Machine-learned estimates follow: all values approximate what the named method would give, and none is a calculation or measurement. Some random noise has been added.

Here the segregation energy per atom (most stable interface position minus a position inside the semiconductor) for substitutional phosphorus on the Ge site located at the Ge(111)/NiGe boundary (remark: an idealized interface) is given by surrogate DFT-r2SCAN as about -1.6 eV.
Applied to the Pd_i–Ru_Si pair in Si (silicon), surrogate DFT-HSE06 gives the binding energy (positive if they attract) (between neutral defects) as 1.4 eV.
Result for Li on Si's site next to Mg on Ge's site in zinc-blende SiGe (F-43m, an ordered alloy), surrogate DFT-HSE06 level, binding energy of the complex (> 0 is attractive) for neutral pair from neutral constituents: about 2.03 eV.
Going by surrogate DFT-r2SCAN, the relaxed work of separation (impurity left on the energetically preferred surface) for Mg(0001) bonded to Mo₂C(111) with fluorine at a dose of 8.2e14 cm^-2 in between (remark: not checked against measurements) should be about 1.7 J/m^2.
Density functional theory with surrogate DFT-HSE06 puts the Eb for neutral pair from neutral constituents (positive means attraction) for the (Nb_Ge–C_i) defect complex in Ge at about 2.2 eV.
For a defect pair of the Ti interstitial and the O interstitial in CuAu-I ordered InGaAs₂ (ordered arrangement of the alloy atoms), the binding energy (energy cost of separating the pair) for neutral pair from neutral constituents at the surrogate DFT-HSE06 level of theory is about 1.8 eV.
